The numbers that follow are not calculations or measurements: all are machine-learned estimates of what the specified method would give. Some random noise has been added.

[ML-predicted HSE06] The pair stabilization energy (energy saved by combining two neutral defects into a neutral complex) for the Ga vacancy and Fe on the Ga sublattice in adjacent positions in the GaSb lattice is 0.3 eV.
For the nearest-neighbour pair of one Co atom in an interstitial position and one Zr atom in an interstitial position in In2O3, the defect binding energy (pair and separate parts all uncharged, positive means bound) expected from ML-predicted HSE06 is about 0.41 eV.
As for Ga2O3 containing Y substituting for Ga and H at an interstitial site as nearest neighbours, the defect binding energy (pair and separate parts all uncharged, positive means bound) with ML-predicted HSE06 comes out at about 1.06 eV.
Based on ML-predicted HSE06, the defect-defect binding energy for F at a site normally held by O and the F_O substitutional defect on neighbouring sites in β-Ga2O3 (remark: all defects neutral) is estimated at -0.3 eV.
Result for a pair of adjacent defects in Si2N2O (Cmc21) comprising an interstitial F atom and Li on the N sublattice (remark: all defects neutral), ML-predicted HSE06 level, defect-defect binding energy: 3.2 eV.
